Estimates for ideal, clean interfaces

Q: What does ML-predicted r²SCAN+rVV10 give for cubic ScPt3 (110) on a rhombohedral Zr3O (11-23) substrate?
A: The work of separation is 4.83 J/m².

Q: What does ML-predicted r²SCAN+rVV10 give for cubic TaC (100) on a cubic LaSn3 (110) substrate?
A: The work of separation is 1.27 J/m².

Q: What does ML-predicted r²SCAN+rVV10 give for orthorhombic FeAl6 (001) on a cubic ZrRu (110) substrate?
A: The work of separation is 3.54 J/m².

Task: estimate the ML-predicted r²SCAN+rVV10 result for I4/mcm Zr2Ni(110) on Fm-3m BaO(100) (remark: this method failed a lab check: work of separation).
Answer: work of separation 1.82 J/m²